Machine-learning estimates for known or invented materials.

According to ML-DFT-r2SCAN, CaNbIr2Al [I-4m2, tetragonal] has a Poisson's ratio (μ) of 0.39.